# Learned estimates of DFT results for materials that may not exist (not first-principles results)

Within ML-r2SCAN with HSE06 band edges, Mg on S's site in Ag5AlS4 (I-4) (remark: further charges may be stable) is found to have a (+/0) level relative to the valence band maximum of 1.22 eV.

The (010) surface plane of Zr6O2Pr (#58) was studied in ML-DFT (r2SCAN), where its work function Φ equals 3.11 eV.

Within ML-r2SCAN+rVV10, Y(0001) deposited on rhombohedral trifluoride-type AlF3(11−20) (remark: this method failed a lab check) is found to have a work of separation of 1.41 J/m².

a Mg2Ge(110)/ZnSiAs2(110) heterostructure was studied in ML-r2SCAN+rVV10 with HSE06 band edges, where its valence-band edge of the film above that of the substrate equals 0.46 eV.